These calculated values have been blurred a little, so none is exact.

Property: binding energy (positive if they attract) (between neutral defects); system: the complex formed by germanium at a substitutional site and boron at a substitutional site (GeC–BC) in cubic diamond (carbon); approximate DFT-HSE06 value: about 1.2 eV.
Based on approximate DFT-HSE06, the migration barrier (in all three dimensions) for chromium diffusing interstitially in zinc blende gallium antimonide (F-43m, cubic, q=+1, unpaired electrons: 5) is estimated at about 0.75 eV.
The approximate DFT-r2SCAN value of the metastable transition level above valence band (0/-1) for the complex formed by substitutional lanthanum on the zirconium site and substitutional aluminum on the zirconium site (LaZr–AlZr) in HZO (Pc, monoclinic, ordered alloy structure) (remark: the host may rearrange around Al_Zr–La_Zr(0)) is about 0.96 eV.
For Mg in place of Ge or Si at the interface of Si0.5Ge0.5 on Si(110) (1.19×10¹⁴ per cm²) (remark: another sort of site lies lower; the alloy is an ordered stand-in), we find the approximate DFT-r2SCAN segregation energy (from the interior of Si0.5Ge0.5) to be about 0.00 eV.
Estimated shift of the electron barrier for sample 9 of Si0.5Ge0.5 contacted by amorphous Ti0.50(Si,Ge)0.50 with the Si atom at site 1 of plane 3 (adjacent to 2 Ge and 2 Si) replaced by P (approximate HSE06 with spin–orbit coupling): -0.5 eV.
With approximate DFT-r2SCAN, the segregation energy (from the interior of GaAs) for P in place of As at the interface of Al0.5Ga0.5As on GaAs(001) (1.56×10¹⁴ per cm²) is about -0.01 eV.
Checked the approximate DFT-r2SCAN lowest energy found relative to the nearest pair (charge 0, 4.41 Å apart) for the complex formed by substitutional nitrogen on the oxygen site and substitutional fluorine on the oxygen site (NO–FO) in beta-gallium oxide and got 0.50 eV.
Approximate HSE06 with spin–orbit coupling predicts the electron barrier from the first layer into the second for an AlxGa1−xAs (x = 0.8125)/AlxGa1−xAs (x = 0.4375) heterostructure, pseudomorphic on GaAs(001) to be 0.0 eV.
The approximate DFT-HSE06 functional places the top of the highest hop in which the guest moves for F migration by the vacancy mechanism in Y2O3 (Ia-3, bixbyite, on O's site, paired with a vacancy of O, charge +1) at 1.60 eV.
The short answer is that the approximate DFT-HSE06 binding energy (positive if they attract) (La_Zr(0) + Ti_Zr(+1) → La_Zr–Ti_Zr(+1)) for the complex formed by substitutional titanium on the zirconium site and substitutional lanthanum on the zirconium site (TiZr–LaZr) in m-zirconia (remark: the host may rearrange around La_Zr–Ti_Zr(+1)) is about 0.86 eV.
In approximate DFT-r2SCAN, the unrelaxed work of separation associated with Cd3Rh on amorphous HfO2 (remark: a learned potential made the glass) is 1.07 J/m².
For a system consisting of SiO2 covered by Zr3Co (remark: a learned potential made the glass), the approximate DFT-r2SCAN unrelaxed work of separation is 3.2 J/m².
The approximate DFT-r2SCAN functional places the binding energy (positive if they attract) (Hf_In(+1) + Mo_In(+3) → Hf_In–Mo_In(+4)) for the complex formed by substitutional molybdenum on the indium site and substitutional hafnium on the indium site (MoIn–HfIn) in bixbyite indium oxide (remark: Hf_In–Mo_In(+4) may not be converged) at about -1.38 eV.
Method: approximate DFT-r2SCAN; property: partition energy (inside AlAs less inside GaAs); structure: AlAs on (001) GaAs with C substitution for As at the interface (1.56·10¹⁴ at./cm²); value: -0.29 eV.
Evaluating the binding energy (positive if they attract) (Fe_Ga(+1) + N_O(+4) → Fe_Ga–N_O(+5)) for the complex formed by substitutional nitrogen on the oxygen site and substitutional iron on the gallium site (NO–FeGa) in beta-gallium oxide (remark: the host may rearrange around Fe_Ga–N_O(+5); Fe_Ga–N_O(+5) may not be converged) with approximate DFT-r2SCAN gives -1.03 eV.
